Surrogate-model predictions

At the estimated r2SCAN+rVV10 level, I4/mcm Hf2Si(001) on Fm-3m Rh2P(111) shows a work of separation of 4.3 J/m². At the estimated r2SCAN+rVV10 level, Pm-3m CuAu3(111) on I-4 Ti3Ge(101) shows a work of separation of 3.4 J/m². According to estimated r2SCAN+rVV10, rhombohedral zinc metatitanate (101̄4) on ferroelectric orthorhombic zirconia (100) has a work of separation of 1.5 J/m². At the estimated r2SCAN+rVV10 level, tetragonal titanium aluminide (101) on trigonal AgScSe₂ (101̄2) (remark: this method failed a lab check: work of separation) shows a work of separation of 1.6 J/m². According to estimated r2SCAN+rVV10, cubic cobalt disilicide (110) on cubic ytterbium (100) has a work of separation of 2.8 J/m². According to estimated r2SCAN+rVV10, hexagonal cadmium (101̄0) on γ-Bi₂MoO₆ (110) (remark: this method failed a lab check: work of separation) has a work of separation of 0.6 J/m². According to estimated r2SCAN+rVV10, tetragonal diiron boride (001) on hexagonal holmium (101̄0) has a work of separation of 4 J/m². According to estimated r2SCAN+rVV10, cubic ZrRh₃ (110) on orthorhombic CaAg (001) has a work of separation of 3 J/m².